Nb3SiAg3O11(010) surface in #8, from the bulk band edges by ML-r²SCAN -> ionisation energy 6.6 eV
SrY2CuO5(011) surface in #62, from the bulk band edges by ML-r²SCAN -> ionisation energy 4.4 eV
CrAs2O6(010) surface in #12, from the bulk band edges by ML-HSE06 -> ionisation energy 7.0 eV
Na2Nb3O5Cl7(101) surface in #141, from the bulk band edges by ML-r²SCAN -> ionisation energy 7.8 eV
C4H14F2N2O10P2U2(10-2) surface in #2, from the bulk band edges by ML-r²SCAN+rVV10 -> ionisation energy 7.2 eV
RbCdAuS2(010) surface in #67, from the bulk band edges by ML-r²SCAN+rVV10 -> ionisation energy 3.3 eV
Na4Mg2CrSiO8(001) surface in #1, from the bulk band edges by ML-HSE06 -> ionisation energy 4.2 eV
Lu3BiO3(010) surface in #12, from the bulk band edges by ML-r²SCAN -> ionisation energy 2.8 eV
B-type holmia(31-1) surface, from the bulk band edges by ML-r²SCAN (remark: 4f levels left out) -> ionisation energy 6.1 eV
MgSnAsP(011) surface in #24, from the bulk band edges by ML-HSE06 -> ionisation energy 5.1 eV
Ca3La2SiGe3N9(01-2) surface in #2, from the bulk band edges by ML-HSE06 -> ionisation energy 3.9 eV
Bi2ZnSnO6(001) surface in #14, from the bulk band edges by ML-HSE06 -> ionisation energy 6.0 eV
Zn2ScNbO6 in C2/m, (10-1) surface, from the bulk band edges by ML-HSE06 -> ionisation energy 7.6 eV
Be8Se3S3O2(120) surface in #6, from the bulk band edges by ML-HSE06 -> ionisation energy 6.5 eV
ZrSnO4(100) surface in #65, from the bulk band edges by ML-r²SCAN -> ionisation energy 7.9 eV
Ba7Sc2Se6F8(010) surface in #12, from the bulk band edges by ML-r²SCAN -> ionisation energy 4.0 eV
HfV2O5(001) surface in #63, from the bulk band edges by ML-HSE06 -> ionisation energy 5.3 eV
InYS3(010) surface in #36, from the bulk band edges by ML-r²SCAN+rVV10 -> ionisation energy 6.8 eV
C13H14Cl2N2Al(001) surface in #11, from the bulk band edges by ML-r²SCAN+rVV10 -> ionisation energy 5.6 eV
SrMg4CdO6 in P-1, (1-21) surface, from the bulk band edges by ML-HSE06 -> ionisation energy 5.2 eV
Ru2SiO7(001) surface in #119, from the bulk band edges by ML-r²SCAN -> ionisation energy 7.2 eV
Si2C in P43212, (112) surface, from the bulk band edges by ML-r²SCAN -> ionisation energy 5.4 eV
Na4NpSe5 in I4/m, (001) surface, from the bulk band edges by ML-HSE06 -> ionisation energy 5.4 eV
C16H19CrS2 in P-1, (011) surface, from the bulk band edges by ML-HSE06 -> ionisation energy 5.1 eV